compound  space group  system  method  remark  result
monoclinic Cr3 Cu2 Mn3 O16  Cm  -  ML-r²SCAN+U  -  enthalpy of formation -1.50 eV per atom
GaAs(100) on top of AlInP2(001) [zincblende (100)]  -  -  ML-r²SCAN+rVV10 with HSE06 band edges  -  valence band lineup (GaAs measured from AlInP2) 0.81 eV
non-crystalline (Al0.58La0.33Sc0.09)2O3  -  -  ML-r²SCAN with HSE06's shift  a learned potential made the glass; this method failed a lab check  estimated Tauc gap 5.88 eV
RbCaF3(100) on a Cu3TaSe4(100) substrate  -  -  ML-r²SCAN+rVV10  this method failed a lab check  W_sep 0.66 J m⁻²
orthorhombic Ca1 Sb5 Sc4  Immm  -  ML-r²SCAN+rVV10  -  compression modulus 64 GPa
cubic Ag1 La2 Sn1  Fm-3m  -  ML-PBEsol  -  modulus of rigidity 19.4 GPa
amorphous SiO2/HfO2 with a mixed-oxide dipole layer (75% Mo, 25% Ag)  -  -  ML-r2SCAN  a learned potential made the glass; this method failed a lab check; the HfO2 is largely crystalline  shift in threshold voltage -0.510 V
orthorhombic Al2 As2 Se1 Zn1  Cmc21  -  ML-r²SCAN+rVV10  -  electron effective mass 0.264 m₀
AlInGa4As6  P3  (11-20) surface, from the bulk band edges  ML-r²SCAN+rVV10  -  ionization potential (IP) 5.13 eV
rhombohedral N16 Y7 Zr8(10-11) surface  R-3m  -  ML-r2SCAN  -  work function Φ 2.96 eV
Be3Sb2P4  P2221  (201) surface  ML-r²SCAN+rVV10  -  γ_surf 0.88 J m⁻²
tetragonal Au3 Ba1 In7 Sr4 Y2  P4/mmm  -  ML-r2SCAN  -  unscreened plasma frequency 4.00 eV
orthorhombic Ag1 Si1 Zr2(011) surface  Cmcm  -  ML-r2SCAN  -  γ_surf 1.66 J m⁻²
orthorhombic La3 Ni4 Si4  Immm  -  ML-r2SCAN  -  ρ(300 K) 68 uOhm cm
orthorhombic Ag1 In2 Li1 O4(110) surface  Imma  -  ML-r2SCAN  -  γ_surf 0.89 J m⁻²
crystalline Ru3NbN4/a-Al2O3 stack  -  -  ML-r2SCAN  a learned potential made the glass; this method failed a lab check  effective metal work function 4.09 eV